Approximate values: calculated results with some random noise added.

The approximate r2SCAN result for the E_seg (relative to bulk Si0.25Ge0.75) of Li as an interstitial at the interface of Ge on Si0.25Ge0.75(001) (1.59×10¹⁴ per cm²) (remark: the alloy is an ordered stand-in) is about 0.08 eV.
When the vacancy-Cl pair (V_Zn–Cl_O) in zincite (ZnO) is treated with approximate r2SCAN, the (+/0) thermodynamic transition level above the valence band edge is about 0.05 eV.
Based on approximate r2SCAN+rVV10 with HSE06 band edges, the conduction band offset ΔE_c (positive if lower in In2Se3-oct) for WTeS/In2Se3-oct bilayer is estimated at 0.69 eV.
The approximate r2SCAN value of the maximum saddle-point energy of jumps in which the solute moves for Si-vacancy-assisted migration of Si-site Bi in 4H-SiC (q=-2, unpaired electrons: 1) is about 1.4 eV.
As for Ga in place of Ge or Si at the interface of Ge on Si(001) (0.84×10¹⁴ per cm²), the solute segregation energy ΔE_seg referenced to a bulk-like site in Ge with approximate r2SCAN comes out at about 0.1 eV.
The approximate HSE06 value of the (0/-) thermodynamic transition level below the conduction band edge for F on O's site next to Y on Zr's site in monoclinic ZrO2 (P21/c) is about 0.4 eV.
For the upper limit on E_mig for 3D diffusion for interstitial S diffusion in orthorhombic Si2N2O (q=0), the approximate r2SCAN value is 3.51 eV.
Approximate r2SCAN+rVV10 predicts the unrelaxed separation energy per unit area for MoSi2N4 monolayer on a Nb (100) electrode to be about 0.72 J/m².
